Approximate values from a learned model for real and hypothetical materials (not first-principles results).

When B$_{13}$Sb$_{35}$Se$_{25}$Te$_{27}$ glass is calculated with ML-r2SCAN+rVV10 (remark: a learned potential made the glass), the material density is 5.23 g/cm^3. When In$_4$Ag$_2$Hg$_2$TeSe$_6$S$_2$ [C2/c, no. 15] (at 300 kelvin) is calculated with ML-r2SCAN+rVV10, the phonon thermal conductivity of the isotopically pure crystal is 0.40 W/mK. When a (010)-oriented surface of scandium pyrosilicate [Pnma, no. 62] (from the bulk band edges) is calculated with ML-HSE06, the VBM depth below vacuum is 7.43 eV. We ran ML-r²SCAN on MnIrPt6 [C2/m] and found that its orientation-averaged linear expansion coefficient α(300 K) is 9.1 ppm/°C. When a strontium-on-potassium substitution in cubic caesium potassium antimonide is calculated with ML-HSE06 (remark: further charges may be stable), the E(+/0) - E$_{VBM}$ is 1.79 eV. When Li$_2$Mg$_2$W$_2$O$_9$ [P$\bar{3}$c1, no. 165] is calculated with ML-r²SCAN, the bulk modulus B is 113 GPa. We ran ML-r²SCAN on Ge$_{0.57}$Ti$_{0.43}$O$_x$N$_y$ glass (N/(N+O) = 0.26) (remark: a learned potential made the glass) and found that its energy of formation is -1.99 eV per atom. When a (001)-oriented surface of BaRaCd$_2$O$_4$ [Pnma, no. 62] (from the bulk band edges) is calculated with ML-HSE06, the VBM depth below vacuum is 5.01 eV. We ran ML-r²SCAN on Pb$_2$Mg(BO$_3$)$_2$ [C2/m, no. 12] and found that its bulk modulus B is 80 GPa. We ran ML-r2SCAN with hybrid band edges on a GaP channel with a Zr$_x$Hf$_{1-x}$O$_2$ (x = 0.9) dielectric (remark: a learned potential made the glass; this method failed a lab check) and found that its E$_c$(insulator) - E$_c$(semiconductor) is 0.97 eV. When TiCuV$_4$ [I4/mmm, no. 139] is calculated with ML-r²SCAN, the bulk resistivity at room temperature is 61 uOhm cm. When a LaSn gate electrode on Al$_2$O$_3$ is calculated with ML-r²SCAN (remark: a learned potential made the glass; this method failed a lab check), the effective work function (EWF) is 3.41 eV. We ran ML-r2SCAN+rVV10 on In$_6$Se$_{81}$Te$_{13}$ glass (remark: a learned potential made the glass) and found that its material density is 4.66 g/cm^3. We ran ML-HSE06 on a nitrogen-on-silicon substitution in CZSiS [I$\bar{4}$2m, no. 121] (remark: further charges may be stable) and found that its E(0/−) - E$_{VBM}$ is 1.18 eV. We ran ML-r²SCAN on the Ge–C antisite pair in CGe$_4$ [Cm, no. 8] (charge: 0) and found that its formation energy of a close antisite pair is 2.26 eV. When CuYSe$_2$ [C2/m, no. 12] is calculated with ML-r²SCAN (remark: without LO-TO splitting), the highest optical phonon frequency at Γ is 221 cm⁻¹.